Estimated by a model fitted to DFT

Li(110)/YPO4(100) interface by ML-predicted r²SCAN+rVV10 (remark: this method failed a lab check: a work of adhesion's change between two substrates) => W_sep 1.07 J/m²
V3Sb(111) (Pm-3n) grown on BaTe2(101) (I4/mcm) by ML-predicted r²SCAN+rVV10 (remark: this method failed a lab check: work of separation) => W_sep 2.98 J/m²
Fm-3m LaS(100) on Immm Li2PdO2(001) by ML-predicted r²SCAN+rVV10 (remark: this method failed a lab check: work of separation) => W_sep 0.98 J/m²
ScGe2(010) (Cmcm) grown on Gd3NbO7(010) (Cmcm) by ML-predicted r²SCAN+rVV10 (remark: this method failed a lab check: work of separation) => W_sep 1.15 J/m²